Estimated by a model fitted to DFT

Compound  Theory  Remark  Result
Ru(0001) in contact with BeAl2O4(100)  ML-predicted r2SCAN+rVV10  this method failed a lab check: a work of adhesion's change between two substrates  work of separation (WoS) 1.7 J/m²
R-3m RbErS2(0001) on Fd-3m Si(111)  ML-predicted r2SCAN+rVV10  -  work of interfacial separation 0.4 J/m²
tetragonal Nb4N5(100)/cubic YSb(100) interface  ML-predicted r2SCAN+rVV10  -  work of interfacial separation 1.4 J/m²
tetragonal Ta2B(101)/trigonal Mg3Nb6O11(10-10) interface  ML-predicted r2SCAN+rVV10  this method failed a lab check: work of separation  work of interfacial separation 3.4 J/m²
I4/mcm CoSn2(101) on Fm-3m DyH2(110)  ML-predicted r2SCAN+rVV10  -  work of interfacial separation 1.4 J/m²
orthorhombic SrSn(010)/TiO2(110) [P42/mnm] interface  ML-predicted r2SCAN+rVV10  this method failed a lab check: work of separation  work of interfacial separation 1.1 J/m²
CuAu(101) in contact with SrF2(111)  ML-predicted r2SCAN+rVV10  this method failed a lab check: a work of adhesion's change between two substrates  work of separation (WoS) 0.5 J/m²
rutile-type IrO2(100)/rhombohedral TiNb3O6(10-11) interface  ML-predicted r2SCAN+rVV10  this method failed a lab check: work of separation  work of interfacial separation 1.9 J/m²
orthorhombic Ca3SiO(110)/hexagonal GaN(0001)A interface  ML-predicted r2SCAN+rVV10  -  work of interfacial separation 2.7 J/m²
I-43m Li3NbO4(100) on C2/m Ga2O3(100)  ML-predicted r2SCAN+rVV10  -  work of interfacial separation 1.6 J/m²
P63/mcm Ta5N6(0001) on P6/mmm LaGa2(0001)  ML-predicted r2SCAN+rVV10  -  work of interfacial separation 2.6 J/m²
CsCl-type TiRe(100)/monoclinic Y2Si2O7(110) interface  ML-predicted r2SCAN+rVV10  this method failed a lab check: work of separation  work of interfacial separation 1.5 J/m²
hcp Er(10-10)/cubic Laves phase MgCu2(100) interface  ML-predicted r2SCAN+rVV10  -  work of interfacial separation 2.7 J/m²
cubic perovskite KMgH3(100)/cubic CaO(100) interface  ML-predicted r2SCAN+rVV10  -  work of interfacial separation 0.3 J/m²
hexagonal NbN(10-10)/tetragonal V3B2(110) interface  ML-predicted r2SCAN+rVV10  -  work of interfacial separation 4.3 J/m²
Fm-3m Ag(100) on I-42m Cu2CdSiTe4(001)  ML-predicted r2SCAN+rVV10  this method failed a lab check: work of separation  work of interfacial separation 0.9 J/m²